Output of a DFT surrogate for materials that may not exist (not simulated directly):

formula & space group & case & method & result \\
\hline
Nb$_{4}$SiSe$_{8}$ & Pc & - & ML-DFT (r2SCAN) & B 61 GPa \\
ilmenite-type CaSnO$_{3}$(01-12) on a rhombohedral Bi$_{2}$GeTe$_{4}$(0001) substrate & - & - & ML-r2SCAN+rVV10 & interfacial dipole shift -0.17 eV \\
Ca$_{2}$InIr$_{3}$Ge$_{4}$ & P-4m2 & - & ML-DFT (r2SCAN) & LSPR quality factor −ε′/ε″ (λ = 633 nm) 0.57 \\
Ca$_{3}$Pd$_{2}$Ag$_{3}$ & P-62m & - & ML-DFT (r2SCAN) & spectral reflectance R(λ) at 650 nm 64.1 % \\
Ca$_{3}$PF$_{3}$ & Pm-3m & calculated at 300 K & ML-DFT (r2SCAN) & percentage contribution of four-phonon processes to the scattering of heat-carrying phonons 17.9 \\
Mg$_{2}$CaCu$_{2}$CdO$_{6}$ & P4/mmm & calculated at 300 K & ML-DFT (r2SCAN) & phonon frequency below which 50% of the heat is carried 89.4 cm-1 \\
Na6Er2CdBr14 & P21/c & - & ML-DFT (r2SCAN) & electron density-of-states effective mass 0.58 mₑ \\
MgMoO$_{4}$ & I4$_{1}$md & - & ML-r2SCAN0 & predicted E$_{g}$^dir 3.87 eV \\
orthorhombic CaSO$_{4}$(010)/triclinic HfZrO$_{4}$(001) [baddeleyite (001)] & - & - & ML-r2SCAN+rVV10 with HSE06 band edges & electron barrier from HfZrO$_{4}$ into CaSO$_{4}$ 2.07 eV \\
ScAl$_{3}$Sb$_{4}$ & Cm & - & ML-DFT (r2SCAN) & maximum longitudinal piezoelectric voltage coefficient 22 mV m/N \\
Ca$_{2}$MnNbO$_{6}$ & P1 & - & ML-DFT (r2SCAN) & min(E$_{non}$-FM) − E$_{FM}$ -6 meV per magnetic atom \\
K$_{2}$H$_{7}$I$_{9}$BrCl & P1 & - & ML-r2SCAN+rVV10 shifted to the HSE06 gap & direct-transition absorption coefficient α(589 nm) 0.0 per μm \\